Estimates, from a fitted model

The ML-estimated dielectric constant of I4/m Ba$_{2}$Dy$_{0.25}$Sm$_{0.75}$NbCe$_{0.018}$O$_{6.04}$ is 47.3.
The ML-estimated thermal conductivity of Cl5 La1 Rb2 is 1.12 W m⁻¹ K⁻¹.
The ML-estimated volume modulus of Ba$_{0.5}$Sr$_{0.5}$O is 80 GPa.
The ML-estimated dielectric constant of InGaB2O6 is 9.9.
The ML-estimated electrical resistivity of B2 C1 Dy1 Rh2 is 7.8 μΩ cm.
The ML-estimated thermal conductivity of CuTi$_{0.45}$Sn$_{1.55}$S$_{4}$ is 0.496 W m⁻¹ K⁻¹.
The ML-estimated volume per atom of BaNaLaGe3O9 is 15.0 Å³/atom.
The ML-estimated band gap of LaBe3As3 is 0.70 eV.